Estimates for ideal, clean interfaces

hexagonal PdTe(101̄0) with a rhombohedral B₁₃C₂(011̄2) overlayer by ML-estimated r2SCAN+rVV10 → work of separation (WoS) 1.96 J/m²